Surrogate-model predictions

Compound; Space group; Theory; Drude plasma frequency [eV]
Sc2 Y1; Cmcm, orthorhombic; ML-DFT-r2SCAN; 2.4